Estimates from a network trained on simulations for materials that may not exist:

Task: estimate the ML-r2SCAN meta-GGA result for crystalline W3HfN4 on amorphous Al2O3 with 7 O/nm² between them (remark: a learned potential made the glass).
Answer: unrelaxed Wad 3.4 J m-2

Q: What does ML-r2SCAN meta-GGA give for Sm3NbO7 in P21/c (temperature: 300)?
A: The direction-averaged phonon thermal conductivity of the isotopically pure crystal at 300 K from the Boltzmann transport equation with r2SCAN is 2.3 W/m-K.

Q: What does ML-r2SCAN meta-GGA give for Be2Zn3Se5 in I-4m2 (remark: without LO-TO splitting)?
A: The maximum zone-center phonon frequency (no LO-TO splitting) is 533 cm⁻¹.

Task: estimate the ML-r2SCAN meta-GGA result for Ti in dilute solid solution in fcc Pd.
Answer: solution enthalpy referenced to the pure solute element -3.2 eV